Learned estimates of DFT results for possibly hypothetical materials

When MgAsSe₃ (R3̄, #148) (300 K) is calculated with ML-r2SCAN+rVV10, the wavenumber below which vibrational modes carry 90% of the heat current is 87 cm⁻¹.
When InCoGe (Pnma) is calculated with ML-r2SCAN, the imaginary dielectric function ε_2 (interband only) at 3 eV is 18.5.
We ran ML-r2SCAN+rVV10 shifted to the HSE06 gap on C₃H₁₀CuO₈ (P1̄, #2) and found that its refractive index n (λ → ∞) is 1.542.
When Mn5Ru6Ge (Cmmm) is calculated with ML-r2SCAN, the F_vib(50 K) is 35.8 meV/atom.
When Ba₂AuAg (Cmcm, #63) is calculated with ML-r2SCAN+rVV10, the σ_abs/V for a small spherical nanoparticle in water at λ = 700–1350 nm is 9.0 μm²/μm³.
We ran ML-HSE06 on CsSr(CO₃)Br (P6̄2m, #189) and found that its predicted band gap including spin-orbit coupling is 5.79 eV.
When Dy3Y3Ag2SnGeSe14 (C2/m) is calculated with ML-r2SCAN, the average volume per atom is 26.0 Å³/atom.
When NiIr₂S₂ (P321, #150) is calculated with ML-r2SCAN, the elastic constant C12 is 134 GPa.
When LiCrPt₂O₆ (C2/c, #15) is calculated with ML-r2SCAN+U and HSE06, the birefringence δ is 0.226.
We ran ML-r2SCAN on Ca₂P₂O₇ (calcium diphosphate) (C2/m, #12) and found that its elastic modulus (E) is 117 GPa.
We ran ML-r2SCAN on Ni3Zn3Cu2 (Immm) and found that its elastic modulus (E) is 163 GPa.
We ran ML-r2SCAN+rVV10 on the (20-1) surface of In4Sb2Te2SeS9 (Cm) and found that its mean of the two principal surface stresses (tension positive) is 0.19 N/m.